A fitted model's guesses for materials that may not exist.

When Fr3KTe2 (P-4m2) is calculated with ML-r2SCAN+rVV10, the hole mass is 2.99 m_e.

When the (11-21) surface of UB2C (P-62m) is calculated with ML-r2SCAN, the work function is 3.16 eV.